ML-HSE06 gives Ca₂CdP₂ [#36] a refractive index of 2.82. ML-r²SCAN+rVV10 predicts that Be₂Sn₂SbP₃ [#5] (evaluated at temperature T = 300 K) has a median heat-carrier MFP of 341 nm. ML-r²SCAN gives Mo₃O₈ [#55] a cohesive energy of 5.63 eV per atom. ML-rev-vdW-DF2 predicts that Cu₂ZnSiSe₂S₂ [#7] has an estimated minimum direct band gap of 1.15 eV.